A machine-learned model estimated all of the following values to approximate the stated functional; they are not calculations or measurements. Some random noise has been added.

ML-predicted HSE06 puts the total binding energy (neutral cluster relative to all its separate neutral parts, positive if bound) for a vacancy with one Se and three Sn on neighbouring lattice sites in germanium at 4.3 eV.
The predicted defect-pair binding energy for a defect pair in Ge with the Se-on-Ge substitution next to substitutional Be on the Ge site (remark: all defects neutral), using ML-predicted HSE06, is about 1.9 eV.
For the attachment energy (one extra neutral interstitial joining a neutral cluster, positive if bound) of one N atom in an interstitial position added to the dopant-decorated vacancy Se4V in Ge (Fd-3m), ML-predicted HSE06 yields 1.2 eV.
ML-predicted HSE06 predicts the neutral-interstitial binding energy for a single H interstitial held at the vacancy-dopant cluster Mg4V in germanium to be 2.78 eV.
This section concerns a complex of O substituting for C and interstitial Hf at nearest-neighbour separation in SiC (P63mc), whose binding energy (neutral pair relative to its separate neutral parts, positive if bound) in ML-predicted HSE06 is 1.62 eV.
The ML-predicted r2SCAN value of the interfacial work of separation (both surfaces relaxed, impurity retained by the one that binds it more strongly) for Cu(111) bonded to TiSi-ended Ti5Si3(10-11) (Mn5Si3 structure) with an amount of H equivalent to 0.14 ML in between (remark: not checked against measurements) is about 2.6 J/m².
At the ML-predicted HSE06 level, the trap binding energy (last interstitial only, all species neutral, positive if trapped) for interstitial O trapped by the Te3V complex in Ge is 0.88 eV.
The value we adopt for the ML-predicted HSE06 pair binding energy of B occupying one Ti site next to a single Ti vacancy in tetragonal SrTiO3 (remark: all defects neutral) is -0.71 eV.
The ML-predicted r2SCAN functional places the segregation energy per dopant atom for interstitial Mo at the plane of contact between Ni3Si and Ge(110) (remark: an idealized interface) at -2.8 eV.
ML-predicted HSE06 defect binding energy (pair and separate parts all uncharged, positive means bound) for Ta substituting for Ge immediately neighbouring one Pt atom in an interstitial position in SiGe, ordered as zinc blende (the real alloy is random): about 2.17 eV.
Evaluating the binding energy (cost of moving the two defects far apart, all species neutral) for the first-neighbour pair formed by Ag substituting for Si and Pd on the Si sublattice in SiGe, ordered as zinc blende (the real alloy is random) with ML-predicted HSE06 gives 0.38 eV.
We consider the first-neighbour pair formed by one vanadium atom in an interstitial position and interstitial Pt in silicon, for which the ML-predicted HSE06 defect-pair binding energy (all species neutral, positive for attraction) is about 0.7 eV.
Using ML-predicted HSE06, we find that the neutral binding energy (referenced to the two isolated neutral defects, positive if pairing is favoured) for a complex of the Ag interstitial and interstitial Ru at nearest-neighbour separation in Si is 0.52 eV.
